Neural-network predictions for known or invented materials (not first-principles results):

Calculations on SnCa2I6 (space group R-3m, no. 166) with ML-r2SCAN shifted to the HSE06 gap + spin-orbit coupling yield a birefringence at long wavelengths of 0.058.

Calculations on CeRb2Br6 (space group R-3, no. 148) with ML-r2SCAN+rVV10 shifted to the HSE06 gap yield a birefringence at long wavelengths of 0.0121.

With ML-r2SCAN+rVV10 shifted to the HSE06 gap, we obtain for Ba2Ca2Sb2Se (space group I4/mmm) a birefringence at long wavelengths of 0.148.

With ML-r2SCAN shifted to the HSE06 gap, we obtain for Mo3Bi2Ba6O18 (space group Immm, no. 71) a birefringence at long wavelengths of 0.0240.

Calculations on C8H10FNO4 (space group C2, no. 5) with ML-r2SCAN+rVV10 shifted to the HSE06 gap yield a birefringence at long wavelengths of 0.161.

Calculations on AsPoI (space group P3m1, no. 156) with ML-r2SCAN+rVV10 shifted to the HSE06 gap yield a birefringence at long wavelengths of 0.53.

With ML-r2SCAN shifted to the HSE06 gap, we obtain for PtSrS3 (space group R-3, no. 148) a birefringence at long wavelengths of 0.27.

Calculations on HgH6F8 (space group P-62c) with ML-r2SCAN shifted to the HSE06 gap yield a birefringence at long wavelengths of 0.0223.

Calculations on IrSn3Co3Mn4TiO24 (space group P-1, no. 2) with ML-r2SCAN+U shifted to the HSE06 gap yield a birefringence at long wavelengths of 0.31.

Calculations on Ti14O34S5 (space group C2, no. 5) with ML-r2SCAN shifted to the HSE06 gap + spin-orbit coupling yield a birefringence at long wavelengths of 0.196.

With ML-r2SCAN+U shifted to the HSE06 gap, we obtain for ZrRuO3 (space group P-1) a birefringence at long wavelengths of 0.36.

Calculations on Bi2TeS2 (space group R-3m, no. 166) with ML-r2SCAN+rVV10 shifted to the HSE06 gap yield a birefringence at long wavelengths of 0.31.

With ML-r2SCAN+rVV10 shifted to the HSE06 gap, we obtain for CdLi2Cl4 (space group I-4, no. 82) a birefringence at long wavelengths of 0.0077.

With ML-r2SCAN+rVV10 shifted to the HSE06 gap, we obtain for CdS2O7 (space group P3_2, no. 145) a birefringence at long wavelengths of 0.0075.

With ML-r2SCAN shifted to the HSE06 gap, we obtain for MnIrZnO6 (space group P4_2nm, no. 102) a birefringence at long wavelengths of 0.181.

With ML-r2SCAN shifted to the HSE06 gap, we obtain for InCu2KF8 (space group I422, no. 97) a birefringence at long wavelengths of 0.033.

With ML-r2SCAN shifted to the HSE06 gap, we obtain for Na5SiAs3 (space group P2_1/c, no. 14) a birefringence at long wavelengths of 0.127.

Calculations on RbLi2FeV2O8 (space group P-3) with ML-r2SCAN+U shifted to the HSE06 gap yield a birefringence at long wavelengths of 0.0195.

With ML-r2SCAN+U shifted to the HSE06 gap, we obtain for MgMn3Ta2O9 (space group P3c1) a birefringence at long wavelengths of 0.051.

With ML-r2SCAN+rVV10 shifted to the HSE06 gap, we obtain for C26H29NO6 (space group P1) a birefringence at long wavelengths of 0.190.

Calculations on La2S3O12 (space group P2_1/c, no. 14) with ML-r2SCAN shifted to the HSE06 gap yield a birefringence at long wavelengths of 0.0117.

With ML-r2SCAN+rVV10 shifted to the HSE06 gap, we obtain for CeSrBr6 (space group C2/c, no. 15) a birefringence at long wavelengths of 0.047.

With ML-r2SCAN+rVV10 shifted to the HSE06 gap, we obtain for TaCN3 (space group P4_2/m, no. 84) a birefringence at long wavelengths of 0.52.

Calculations on Zn3BaO4 (space group P3_121, no. 152) with ML-r2SCAN shifted to the HSE06 gap yield a birefringence at long wavelengths of 0.0075.